Within ML-DFT (r2SCAN), a-Ir₄₄Fe₃₉P₁₃B₄ (remark: a learned potential made the glass) is found to have a ΔE_form of -0.10 eV/atom.
Within ML-r2SCAN+rVV10, a single Bi ↔ Sc site swap in ScBi [Fm3̄m] (charge: 0) is found to have a total energy change on exchanging the positions of two nearby atoms of 7.00 eV.
the CoPd/a-ZrO₂ interface was studied in ML-DFT (r2SCAN) (remark: a learned potential made the glass; this method failed a lab check), where its effective metal work function equals 4.68 eV.
Within ML-DFT (r2SCAN), non-crystalline La₀.₅₉Si₀.₄₁O₀.₉₁N₀.₅₃ (remark: a learned potential made the glass) is found to have a predicted band gap (tail states included) of 2.95 eV.
P₂TeSe₈ [C2/m] was studied in ML-r2SCAN+rVV10, where its predicted VBM–CBM gap equals 0.34 eV.
Within ML-r2SCAN+rVV10 with HSE06 band edges, F on Te's site in Mg4Te3S [Pmn21] (in the growth that favours it most) (remark: further charges may be stable) is found to have a defect formation energy E^f for a mid-gap Fermi level of 1.31 eV.
Within ML-DFT (r2SCAN), LuSc₂Nb₃O₁₂ [P23] is found to have an ε∞ of 4.15.
Within ML-hybrid DFT (HSE06), a Te-on-F substitution (Te_F) in ZnPtF₆ [R3̄] (remark: further charges may be stable) is found to have a transition level ε(0/−) measured from the VBM of 3.47 eV.
Within ML-DFT (PBEsol), the (10-10) surface of BaRh [P63/mmc] is found to have a vacuum work function of 1.91 eV.
Within ML-r2SCAN+rVV10, SbMgCl [Cm] is found to have a predicted VBM–CBM gap of 0.32 eV.
Sr₄Ru₂O₉ [P2₁/c] was studied in ML-r2SCAN and HSE06, where its ε(0) equals 18.7.
Within ML-DFT (r2SCAN), amorphous In64Sn29Zn7 oxide (remark: a learned potential made the glass) is found to have a static relative permittivity εr of 15.7.
Within ML-r2SCAN+rVV10, a single Te ↔ Zn site swap in CuHgZnAlTe₄ [I4̄] (charge: 0) is found to have a total energy change on exchanging the positions of two nearby atoms of 3.17 eV.
Within ML-r2SCAN+rVV10, Li3Mg4Al3P8 [F-43m] is found to have a formation energy per atom of -0.59 eV/atom.
tetragonal ZrO₂(001) on 4H SiC(101̄0) was studied in ML-r2SCAN+rVV10 with HSE06 band edges, where its band offset VBM(ZrO₂) − VBM(SiC) equals -2.94 eV.
Cu₂ZnGeO₄ [P2/m] was studied in ML-DFT (PBEsol), where its predicted VBM–CBM gap equals 0.48 eV.